# Surrogate-model predictions for known or invented materials (not calculations)

Ce2AgO4 in #227 was studied in ML-r²SCAN, where its absorptive part of the interband relative permittivity at 1.25 eV equals 0.7.

Pd4Ga2Al2LaSr in #129 was studied in ML-r²SCAN, where its absorptive part of the interband relative permittivity at 1.25 eV equals 22.

Within ML-r²SCAN, GaRe3Nb2 in #194 is found to have an absorptive part of the interband relative permittivity at 1.25 eV of 40.

Pt6MgZn in C2/m was studied in ML-r²SCAN, where its absorptive part of the interband relative permittivity at 1.25 eV equals 46.